Estimated by a model fitted to DFT

compound  symmetry  system  method  result
4H-SiC  -  pair made of Ag substituting for Si and antisite Si on the C sublattice (Ag_Si–Si_C)  ML-estimated HSE06  binding energy (positive if they attract) (Fermi level at the conduction band's bottom) 0.05 eV
Si  -  pair made of a substitutional Pd impurity and the F interstitial (Pd_Si–Fᵢ)  surrogate HSE06  binding energy (positive if they attract) (Pd_Si(0) + F_i(+1) → Pd_Si–F_i(+1)) 0.81 eV
AlN  -  pair made of Ge substituting for Al and Ta substituting for Al (Ge_Al–Ta_Al)  ML-estimated HSE06  binding energy (positive if they attract) (Ge_Al(+1) + Ta_Al(0) → Ge_Al–Ta_Al(+1)) 0.39 eV
InGaZnO4  P2/m  Y on Zn's site next to Y on Zn's site, an ordered alloy  ML-HSE06  binding energy (positive if they attract) (Y_Zn(+1) + Y_Zn(+1) → Y_Zn–Y_Zn(+2)) -0.22 eV
GaAs  -  pair made of O substituting for As and Ta substituting for Ga (O_As–Ta_Ga)  surrogate HSE06  binding energy (positive if they attract) (Fermi level at mid-gap) 0.86 eV
α-Al2O3  R-3c  interstitial F next to interstitial Fe  surrogate HSE06  binding energy (positive if they attract) (F_i(0) + Fe_i(+2) → F_i–Fe_i(+2)) 1.45 eV
rutile GeO2  P42/mnm  W on Ge's site next to a vacancy of Ge  ML-HSE06  binding energy (positive if they attract) (Fermi level at the conduction band's bottom) 2.53 eV
c-BAs  -  pair made of Cl substituting for As and a B monovacancy (Cl_As–V_B)  ML-estimated HSE06  binding energy (positive if they attract) (Cl_As(+1) + v_B(0) → Cl_As–v_B(+1)) 2.63 eV
2H-MoS₂  P6₃/mmc  pair made of As substituting for S and the vanadium interstitial  ML-estimated HSE06  binding energy (positive if they attract) (Fermi level at the valence band's top) 0.76 eV
β-Ga2O3  C2/m  P on O's site next to interstitial Ga  surrogate HSE06  binding energy (positive if they attract) (P_O(-1) + Ga_i(+3) → P_O–Ga_i(+2)) 2.07 eV
α-quartz SiO₂  -  pair made of Sn substituting for Si and Y substituting for Si (Sn_Si–Y_Si)  ML-HSE06  binding energy (positive if they attract) (Sn_Si(0) + Y_Si(+1) → Sn_Si–Y_Si(+1)) 0.48 eV
Si₂N₂O  Cmc2₁  pair made of the Cu interstitial and the H interstitial (Cuᵢ–Hᵢ)  ML-predicted HSE06  binding energy (positive if they attract) (Cu_i(+1) + H_i(+1) → Cu_i–H_i(+2)) -0.59 eV
ferroelectric orthorhombic HfO₂  -  pair made of the Be interstitial and a Hf self-interstitial (Beᵢ–Hfᵢ)  ML-predicted HSE06  binding energy (positive if they attract) (Be_i(0) + Hf_i(-1) → Be_i–Hf_i(-1)) 1.01 eV
ZnTe  F-43m  O on Te's site next to interstitial F  ML-estimated HSE06  binding energy (positive if they attract) (between neutral defects) 0.49 eV
A-type La₂O₃  -  pair made of Cd substituting for La and the Ni interstitial (Cd_La–Niᵢ)  estimated HSE06  binding energy (positive if they attract) (Cd_La(-1) + Ni_i(0) → Cd_La–Ni_i(-1)) 0.73 eV
GaN  -  pair made of a Ga monovacancy and the C interstitial (V_Ga–Cᵢ)  ML-predicted HSE06  binding energy (positive if they attract) (between neutral defects) 5.61 eV
anatase TiO₂  -  pair made of Zr substituting for Ti and the Cu interstitial (Zr_Ti–Cuᵢ)  ML-predicted HSE06  binding energy (positive if they attract) (Zr_Ti(0) + Cu_i(+3) → Zr_Ti–Cu_i(+3)) -0.02 eV
rutile SnO₂  P4₂/mnm  pair made of Nb substituting for Sn and S substituting for O (Nb_Sn–S_O)  ML-predicted HSE06  binding energy (positive if they attract) (Nb_Sn(+1) + S_O(0) → Nb_Sn–S_O(+1)) -0.02 eV
beta-Si₃N₄  -  pair made of Re substituting for Si and S substituting for N (Re_Si–S_N)  ML-estimated HSE06  binding energy (positive if they attract) (Re_Si(-1) + S_N(0) → Re_Si–S_N(-1)) 2.05 eV
wurtzite ZnO  P63mc  Cu on Zn's site next to interstitial K  surrogate HSE06  binding energy (positive if they attract) (Cu_Zn(0) + K_i(+1) + e⁻ → Cu_Zn–K_i(0)) 0.87 eV
HfSiO4  I41/amd  C on O's site next to Si on Hf's site  ML-predicted HSE06  binding energy (positive if they attract) (C_O(+1) + Si_Hf(0) → C_O–Si_Hf(+1)) 2.65 eV
m-ZrO₂  -  pair made of Si substituting for O and the Ni interstitial (Si_O–Niᵢ)  ML-predicted HSE06  binding energy (positive if they attract) (Si_O(+1) + Ni_i(+1) → Si_O–Ni_i(+2)) 1.21 eV
α-SnO  P4/nmm  pair made of Ag substituting for Sn and Cl substituting for O (Ag_Sn–Cl_O)  ML-estimated HSE06  binding energy (positive if they attract) (Fermi level at the conduction band's bottom) 0.54 eV
ordered Hf₀.₅Zr₀.₅O₂  Pc  pair made of La substituting for Hf and the F interstitial (La_Hf–Fᵢ), modeled as an ordered alloy  ML-predicted HSE06  binding energy (positive if they attract) (Fermi level at mid-gap) 0.45 eV